Approximate values from a learned model for known or invented materials (not calculations):

* NaBi3S5 (Fmmm): ML-r2SCAN high-frequency dielectric constant 11.5
* RuFeO5 (P2/m): ML-r2SCAN K_0 76 GPa
* PCu7 (Fm-3m): ML-r2SCAN free-carrier plasma frequency 5.56 eV
* RuFeGe (P3m1), (11-20) surface plane: ML-RPBE ΔE_C (RPBE) 2.06 eV
* La3BiNi2O8 (P4mm): ML-HSE06 high-frequency dielectric constant 5.15
* melt-quenched amorphous Al–Mg–O–N (33.4 at.% Al, 11.7 at.% Mg, 41.2 at.% O and 13.7 at.% N): ML-r2SCAN+rVV10 (remark: a learned potential made the glass) modulus of elasticity in tension 161 GPa
* ThZn21Fe7Bi2O36 (P1): ML-r2SCAN+U effective mass (holes) 7.9 m0
* SrHf0.5Ti0.5O3/BaSnO3 on Ba0.5Pb0.5SnO3(001): an ML model of a dielectric-dependent hybrid+SOC (remark: this method failed a lab check) conduction band step from SrHf0.5Ti0.5O3 to BaSnO3 -1.80 eV
* Sr4MgTi2N6 (Fddd): ML-r2SCAN (remark: without LO-TO splitting) maximum zone-center phonon frequency (no LO-TO splitting) 795 1/cm
* Ti3B2N2 (R-3m): ML-r2SCAN shear modulus 223 GPa
* Ti4Pt5Zn (P4/mmm), (105) surface plane: ML-r2SCAN WF 4.47 eV
* GaNb4Te4Se4 (F-43m): ML-r2SCAN+rVV10 estimated band gap 0.08 eV
* a-ZrO2/NbTa interface: ML-r2SCAN (remark: a learned potential made the glass) unrelaxed W_sep 3.55 J/m²
* A15 tantalum metal, isolated Ni impurity: ML-r2SCAN heat of solution ΔH_sol from the pure element -0.17 eV
* P-6m2 GaSe (0001) contacted by Pm-3m VTc (111): ML-r2SCAN+rVV10 with HSE06 band edges (remark: this method failed a lab check) electron injection barrier 0.67 eV
* La4Mg3 (R-3m): ML-r2SCAN free-carrier plasma frequency 2.72 eV
* La3NSe3 (C2/m): ML-r2SCAN+rVV10 formation energy per atom -2.19 eV/atom
* SrAl6Zn3P6S4 (Pca21): ML-r2SCAN estimated band gap 2.04 eV
* NbAl3 on Si(001): ML-r2SCAN interface energy E_int 1.30 J/m²
* CuFe2B3 (P-3m1), point defect V_B^×, B-rich growth conditions: ML-r2SCAN defect formation energy 0.52 eV
* interface of Hg0.125Mg0.875Se0.625Te0.375 with Mg0.9375Cd0.0625Se, (001) orientation, at the in-plane lattice constant of InP: ML-HSE06+SOC (remark: this method failed a lab check) conduction band step from Hg0.125Mg0.875Se0.625Te0.375 to Cd0.0625Mg0.9375Se 0.23 eV
* a-MoCu (atomic ratio Mo:Cu = 56:44): ML-r2SCAN (remark: a learned potential made the glass; the modulus is about 15% above a fully relaxed glass's) modulus of elasticity in tension 139 GPa
* elemental silicon (C2/m), point defect V_Si^×, Si-rich growth conditions: ML-r2SCAN defect formation energy 3.41 eV
* interface of NaTaO3 with KNbO3, (001) orientation, at the in-plane lattice constant of GdScO3: an ML model of a dielectric-dependent hybrid+SOC (remark: this method failed a lab check) conduction band step from NaTaO3 to KNbO3 -1.03 eV
* Dy2BaS4 (Fd-3m): ML-HSE06 (remark: 4f levels left out) estimated band gap 3.22 eV
* Ibam Ba2ZnBi2 (011) contacted by P4/mmm TiAl (101): ML-r2SCAN+rVV10 with HSE06 band edges (remark: this method failed a lab check) electron injection barrier 0.13 eV
* melt-quenched amorphous Si–Sr–Ti–O–N (29.8 at.% Si, 4.3 at.% Sr, 1.4 at.% Ti, 60 at.% O and 4.5 at.% N): ML-r2SCAN (remark: a learned potential made the glass) form. energy -2.82 eV/atom
* AgYTe2 (R3m): ML-HSE06 high-frequency dielectric constant 7.94
* NdZnAsO (P4/nmm): ML-r2SCAN K_0 79 GPa
* melt-quenched amorphous SiTeSe (atomic ratio Si:Te:Se = 7:42:51): ML-r2SCAN+rVV10 (remark: a learned potential made the glass) energy of formation from the elements 0.01 eV/atom
* Ca8Sn3Ge (C2): ML-r2SCAN estimated band gap 0.51 eV
* Ce4Cr6C2N7 (P-62m), neutral N vacancy, N-rich: ML-PBEsol defect formation energy 2.30 eV